Approximate values from a learned model (not first-principles results):

* 1L-MoS2 on a ZrSiSe electrode: ML-r²SCAN+rVV10 work of separation without relaxation 0.29 J/m^2